* orthorhombic sodium lead iodide Na2PbI4 (space group Cmmm): ML-r²SCAN shifted to the HSE06 gap + spin-orbit coupling η_max of an ideal 0.5 μm thick solar cell (direct transitions only) 3.7 %
* triclinic strontium cerium chromium sulfide Sr3CeCrS6 (space group P-1): ML-r²SCAN+rVV10 shifted to the HSE06 gap η_max of an ideal 0.5 μm thick solar cell (direct transitions only) 12.7 %
* tetragonal rubidium mercury calcium chloride Rb2HgCaCl6 (space group I4/m): ML-r²SCAN+rVV10 shifted to the HSE06 gap η_max of an ideal 0.5 μm thick solar cell (direct transitions only) 0.0 %
* triclinic actinium yttrium indium nitride AcY8In9N18 (space group P-1): ML-r²SCAN shifted to the HSE06 gap η_max of an ideal 0.5 μm thick solar cell (direct transitions only) 21.3 %
* monoclinic MnBiSrSbO6 (space group Pc): ML-r²SCAN+U shifted to the HSE06 gap η_max of an ideal 0.5 μm thick solar cell (direct transitions only) 0.8 %
* orthorhombic MoBe3Sr7P3N6 (space group Pma2): ML-r²SCAN shifted to the HSE06 gap η_max of an ideal 0.5 μm thick solar cell (direct transitions only) 19.9 %
* ZnCrNiAg2F9 (space group P-31c): ML-r²SCAN+U shifted to the HSE06 gap η_max of an ideal 0.5 μm thick solar cell (direct transitions only) 0.0 %
* monoclinic potassium rubidium gold antimonide K3RbAu2Sb2 (space group Pm): ML-r²SCAN+rVV10 shifted to the HSE06 gap η_max of an ideal 0.5 μm thick solar cell (direct transitions only) 19.8 %
* monoclinic Sn3In14Mg3Y4N24 (space group Cm): ML-r²SCAN shifted to the HSE06 gap η_max of an ideal 0.5 μm thick solar cell (direct transitions only) 24.7 %
* tetragonal hafnium titanium tungsten oxide HfTiWO6 (space group P4_2nm): ML-r²SCAN+U shifted to the HSE06 gap η_max of an ideal 0.5 μm thick solar cell (direct transitions only) 25.4 %
* orthorhombic rubidium zinc rhodium fluoride RbZnRhF6 (space group Imma): ML-r²SCAN shifted to the HSE06 gap η_max of an ideal 0.5 μm thick solar cell (direct transitions only) 0.4 %
* rhombohedral In2NiGeO6 (space group R3): ML-r²SCAN+U shifted to the HSE06 gap η_max of an ideal 0.5 μm thick solar cell (direct transitions only) 0.9 %
* triclinic C14H28TlNa2O20 (space group P-1): ML-r²SCAN+U+rVV10 shifted to the HSE06 gap η_max of an ideal 0.5 μm thick solar cell (direct transitions only) 1.1 %
* monoclinic mercuric chromate (space group C2/m): ML-r²SCAN shifted to the HSE06 gap η_max of an ideal 0.5 μm thick solar cell (direct transitions only) 1.3 %
* orthorhombic Ba3CaCN4 (space group Pnma): ML-r²SCAN shifted to the HSE06 gap η_max of an ideal 0.5 μm thick solar cell (direct transitions only) 9.7 %
* orthorhombic SbH2F3 (space group Cmc2_1): ML-r²SCAN+rVV10 shifted to the HSE06 gap η_max of an ideal 0.5 μm thick solar cell (direct transitions only) 0.0 %
* B18H20SrN6O14 (space group P-1): ML-r²SCAN+rVV10 shifted to the HSE06 gap η_max of an ideal 0.5 μm thick solar cell (direct transitions only) 0.0 %
* LiCdAsO4 (space group Pnma): ML-r²SCAN shifted to the HSE06 gap η_max of an ideal 0.5 μm thick solar cell (direct transitions only) 0.0 %
* hexagonal calcium aluminum nitride Ca6AlN5 (space group P6_3/mcm): ML-r²SCAN shifted to the HSE06 gap η_max of an ideal 0.5 μm thick solar cell (direct transitions only) 14.6 %
* triclinic copper chromium oxide Cu23CrO24 (space group P-1): ML-r²SCAN+U shifted to the HSE06 gap η_max of an ideal 0.5 μm thick solar cell (direct transitions only) 12.3 %
* rhombohedral BiSc2KSe3S2 (space group R-3m): ML-r²SCAN+rVV10 shifted to the HSE06 gap η_max of an ideal 0.5 μm thick solar cell (direct transitions only) 6.7 %
* trigonal cesium potassium plutonium fluoride CsK2PuF7 (space group P3m1): ML-r²SCAN shifted to the HSE06 gap η_max of an ideal 0.5 μm thick solar cell (direct transitions only) 0.1 %
* rhombohedral manganese platinum oxide MnPt3O8 (space group R-3m): ML-r²SCAN+rVV10 shifted to the HSE06 gap η_max of an ideal 0.5 μm thick solar cell (direct transitions only) 4.9 %
* rhombohedral GaZn4Sb3O13 (space group R3m): ML-r²SCAN shifted to the HSE06 gap η_max of an ideal 0.5 μm thick solar cell (direct transitions only) 1.8 %
* C7H5Cl2O2Re (space group P21/m): ML-r²SCAN+rVV10 shifted to the HSE06 gap η_max of an ideal 0.5 μm thick solar cell (direct transitions only) 2.7 %
* triclinic C14H9MnO7 (space group P-1): ML-r²SCAN shifted to the HSE06 gap η_max of an ideal 0.5 μm thick solar cell (direct transitions only) 0.3 %
* monoclinic C12H12CuBrO3Te (space group P2_1): ML-r²SCAN+rVV10 shifted to the HSE06 gap η_max of an ideal 0.5 μm thick solar cell (direct transitions only) 4.5 %
* orthorhombic mercury palladium fluoride Hg2PdF8 (space group Ama2): ML-r²SCAN shifted to the HSE06 gap η_max of an ideal 0.5 μm thick solar cell (direct transitions only) 2.0 %
* orthorhombic barium magnesium manganese oxide BaMgMn2O4 (space group Cmmm): ML-r²SCAN shifted to the HSE06 gap η_max of an ideal 0.5 μm thick solar cell (direct transitions only) 1.7 %
* Tl3IrCl6 (space group P21/c): ML-r²SCAN+rVV10 shifted to the HSE06 gap η_max of an ideal 0.5 μm thick solar cell (direct transitions only) 1.8 %
* tetragonal lithium calcium hydride Li3Ca2H7 (space group I4/mmm): ML-r²SCAN shifted to the HSE06 gap η_max of an ideal 0.5 μm thick solar cell (direct transitions only) 0.0 %
* monoclinic AgFeS2O8 (space group C2/m): ML-r²SCAN+U shifted to the HSE06 gap η_max of an ideal 0.5 μm thick solar cell (direct transitions only) 7.0 %